Os(0001) on LaOCl(001) (matlockite structure) by ML-r2SCAN+rVV10 (remark: this method failed a lab check) → work of adhesion (at most twice the metal's surface energy) 0.58 J/m²
Si₂N₂O (010) covered by Zn (0001) by ML-r2SCAN+rVV10 (remark: this method failed a lab check) → work of adhesion (at most twice the metal's surface energy) 1.07 J/m²
SrMoO₃ (110) covered by Pb (001) by ML-r2SCAN+rVV10 (remark: this method failed a lab check) → work of adhesion (at most twice the metal's surface energy) 0.75 J/m²
MoSi₂ (001) covered by TiAl (101) by ML-r2SCAN+rVV10 (remark: this method failed a lab check) → work of adhesion (at most twice the metal's surface energy) 3.61 J/m²
TaN-terminated tungsten carbide-structured TaN (101̄1) covered by Rh (111) by ML-r2SCAN+rVV10 (remark: this method failed a lab check) → work of adhesion (at most twice the metal's surface energy) 4.10 J/m²
Pt₂Si (100) covered by Ce (001) by ML-r2SCAN+rVV10 (remark: this method failed a lab check) → work of adhesion (at most twice the metal's surface energy) 2.96 J/m²
Cu(001) on HfC(001) (rock salt structure) by ML-r2SCAN+rVV10 (remark: this method failed a lab check) → work of adhesion (at most twice the metal's surface energy) 2.50 J/m²
SrO (110) covered by Sb (0001) by ML-r2SCAN+rVV10 (remark: this method failed a lab check) → work of adhesion (at most twice the metal's surface energy) 0.62 J/m²
CoSi₂ (111) covered by Co (0001) by ML-r2SCAN+rVV10 (remark: this method failed a lab check) → work of adhesion (at most twice the metal's surface energy) 3.84 J/m²
MoO₂ (100) covered by Co (0001) by ML-r2SCAN+rVV10 (remark: this method failed a lab check) → work of adhesion (at most twice the metal's surface energy) 1.96 J/m²
Sb(0001) on RuO2(110) (rutile structure) by ML-r2SCAN+rVV10 (remark: this method failed a lab check) → work of adhesion (at most twice the metal's surface energy) 0.63 J/m²
Mo₂C (111) covered by Ta (110) by ML-r2SCAN+rVV10 (remark: this method failed a lab check) → work of adhesion (at most twice the metal's surface energy) 4.62 J/m²
AlN (112̄0) covered by Cu₃Au (111) by ML-r2SCAN+rVV10 (remark: this method failed a lab check) → work of adhesion (at most twice the metal's surface energy) 1.69 J/m²
Ta₃N₅ (110) covered by W (110) by ML-r2SCAN+rVV10 (remark: this method failed a lab check) → work of adhesion (at most twice the metal's surface energy) 2.70 J/m²
MoSi₂ (101) covered by Hf (0001) by ML-r2SCAN+rVV10 (remark: this method failed a lab check) → work of adhesion (at most twice the metal's surface energy) 4.31 J/m²
WSi₂ (001) covered by CuZn (110) by ML-r2SCAN+rVV10 (remark: this method failed a lab check) → work of adhesion (at most twice the metal's surface energy) 2.86 J/m²
Au(111) on LaInO3(100) (orthorhombic perovskite structure) by ML-r2SCAN+rVV10 (remark: this method failed a lab check) → work of adhesion (at most twice the metal's surface energy) 1.01 J/m²
Pd(001) on Mo-ended Mo2B(001) (CuAl2 structure) by ML-r2SCAN+rVV10 (remark: this method failed a lab check) → work of adhesion (at most twice the metal's surface energy) 4.17 J/m²
corundum-structured Al₂O₃ (112̄0) covered by AgMg (110) by ML-r2SCAN+rVV10 (remark: this method failed a lab check) → work of adhesion (at most twice the metal's surface energy) 1.23 J/m²
InTaO₄ (010) covered by RuAl (110) by ML-r2SCAN+rVV10 (remark: this method failed a lab check) → work of adhesion (at most twice the metal's surface energy) 1.68 J/m²
ZrN (001) covered by Pd (111) by ML-r2SCAN+rVV10 (remark: this method failed a lab check) → work of adhesion (at most twice the metal's surface energy) 3.62 J/m²
VSi₂ (0001) covered by Ta (110) by ML-r2SCAN+rVV10 (remark: this method failed a lab check) → work of adhesion (at most twice the metal's surface energy) 4.97 J/m²
TiC (110) covered by Ga (010) by ML-r2SCAN+rVV10 (remark: this method failed a lab check) → work of adhesion (at most twice the metal's surface energy) 2.69 J/m²
CaMoO₄ (112) covered by NiAl (110) by ML-r2SCAN+rVV10 (remark: this method failed a lab check) → work of adhesion (at most twice the metal's surface energy) 0.72 J/m²
SnO₂ (101) covered by TiAl (101) by ML-r2SCAN+rVV10 (remark: this method failed a lab check) → work of adhesion (at most twice the metal's surface energy) 3.50 J/m²
CaMoO₄ (001) covered by Nb (110) by ML-r2SCAN+rVV10 (remark: this method failed a lab check) → work of adhesion (at most twice the metal's surface energy) 1.97 J/m²
Ti-terminated Ti₂AlN (0001) covered by Os (0001) by ML-r2SCAN+rVV10 (remark: this method failed a lab check) → work of adhesion (at most twice the metal's surface energy) 6.3 J/m²
MoN (0001) covered by RuAl (110) by ML-r2SCAN+rVV10 (remark: this method failed a lab check) → work of adhesion (at most twice the metal's surface energy) 3.66 J/m²
Al3Sc(111) on MoN(10−11) (δ-MoN structure) by ML-r2SCAN+rVV10 (remark: this method failed a lab check) → work of adhesion (at most twice the metal's surface energy) 2.96 J/m²
BaWO₄ (101) covered by Ag (001) by ML-r2SCAN+rVV10 (remark: this method failed a lab check) → work of adhesion (at most twice the metal's surface energy) 0.462 J/m²
SnO₂ (100) covered by Ag (111) by ML-r2SCAN+rVV10 (remark: this method failed a lab check) → work of adhesion (at most twice the metal's surface energy) 0.93 J/m²
C54-structured TiSi₂ (111) covered by K (110) by ML-r2SCAN+rVV10 (remark: this method failed a lab check) → work of adhesion (at most twice the metal's surface energy) 0.262 J/m²